The following values are all machine-learning estimates of the named functional's results, rather than calculations or measurements. Some random noise has been added.

Within the ML-predicted HSE06 approximation, the defect binding energy (pair and separate parts all uncharged, positive means bound) for the nearest-neighbour pair of the La-on-Hf substitution and interstitial Zr in Hf0.5Zr0.5O2 in hafnia's polar orthorhombic form, with Hf and Zr in alternate (001) planes takes the value 4.9 eV.
For the neutral binding energy (referenced to the two isolated neutral defects, positive if pairing is favoured) of the nearest-neighbour pair of an interstitial Hf atom and an extra Cl atom between lattice sites in SiC (F-43m), ML-predicted HSE06 yields 2.1 eV.
The short answer is that the ML-predicted HSE06 binding energy (drop in energy from two distant neutral defects to one neutral pair) for Ba on the Ga sublattice adjacent to the Zr interstitial in GaP (F-43m) is 2.92 eV.
Result for interstitial W with interstitial Sc as its nearest neighbour in zinc-blende InP, ML-predicted HSE06 level, neutral-state binding energy: 0.89 eV.
ML-predicted HSE06 defect-pair binding energy (all species neutral, positive for attraction) for Sb on the S sublattice paired with the Pd_i defect at nearest-neighbour distance in zinc-blende ZnS: 3.0 eV.
The ML-predicted HSE06 number for the defect-pair binding energy of interstitial Ti paired with Co at an interstitial site at nearest-neighbour distance in polar orthorhombic HfO2 (remark: all defects neutral) is 0.55 eV.
The short answer is that the ML-predicted HSE06 complex binding energy (sum of the two neutral formation energies minus that of the neutral pair) for an extra Fe atom between lattice sites paired with one F atom in an interstitial position at nearest-neighbour distance in ZnS is about 3.2 eV.
The ML-predicted HSE06 number for the defect binding energy (pair and separate parts all uncharged, positive means bound) of Re occupying one B site as a nearest neighbour of Au at an interstitial site in BAs is about 3.1 eV.
The pair stabilization energy (energy saved by combining two neutral defects into a neutral complex) for an interstitial Ag atom adjacent to Nb at an interstitial site in GaAs (F-43m), according to ML-predicted HSE06, is 0.62 eV.
The ML-predicted HSE06 number for the pairwise binding energy of Nb at a site normally held by Zn next to C occupying one Zn site in ZnSe (remark: all defects neutral) is about 1.46 eV.
ML-predicted HSE06 | monolayer MoS2 with a single Pd adatom sitting right next to an adsorbed Zr atom | neutral complex binding energy | about 1.9 eV
